Estimated by a model fitted to DFT

compound; space group; system; functional; remark; result
rutile SnO2; P4_2/mnm; C–C complex (C_{i}–C_{Sn}); estimated HSE06; -; binding energy E_b (E_F at midgap, energy cost of separating the pair) 2.94 eV
tetragonal ZrO2; P4_2/nmc; diffusion of interstitial B, q = +1; ML-predicted r²SCAN; -; migration barrier 1.3 eV
4H-SiC; -; Te–Sc complex (Te_{Si}–Sc_{Si}); estimated HSE06; -; binding energy E_b (Sc_{Si}^{1-} + Te_{Si}^{1+} → (Sc_{Si}–Te_{Si})^{0}, energy cost of separating the pair) 0.58 eV
ZnO; P63mc; N migration by the vacancy mechanism, wurtzite, on O's site, paired with a vacancy of O, charge -1; ML-predicted r²SCAN; -; migration barrier 2.63 eV
zincblende CdTe; F-43m; Te-vacancy-assisted migration of Te-site I, q = +3; ML-r²SCAN; -; migration barrier 1.24 eV
zincblende ZnTe; F-43m; Te-vacancy-assisted migration of Te-site S, q = +2; ML-r²SCAN; -; migration barrier 1.41 eV
diamond-cubic Ge; Fd-3m; Zn–Pd complex (Zn_{Ge}–Pd_{Ge}); ML-predicted HSE06; -; binding energy E_b (Pd_{Ge}^{0} + Zn_{Ge}^{2-} → (Pd_{Ge}–Zn_{Ge})^{2-}, energy cost of separating the pair) 0.41 eV
diamond cubic Si; -; S–Cl complex (S_{Si}–Cl_{Si}); estimated HSE06; shallow levels aren't counted; triple donor level (3+/2+) above E_v 0.29 eV
CaF2; Fm-3m; S on F's site next to interstitial C; ML-HSE06; shallow levels aren't counted; double acceptor level (1-/2-) above E_v 7.31 eV
zinc-blende GaP; F-43m; Cd on Ga's site next to La on Ga's site; surrogate HSE06; shallow levels aren't counted; acceptor level (0/1-) above E_v 0.16 eV
zincblende SiGe; -; S–B complex (S_{Si}–B_{Ge}), ordered arrangement of the alloy atoms; ML-HSE06; shallow levels aren't counted; donor level (1+/0) above E_v 0.7 eV
monoclinic HfO2; P21/c; Ba on Hf's site next to interstitial Fe; ML-predicted HSE06; shallow levels aren't counted; acceptor level (0/1-) above E_v 2.95 eV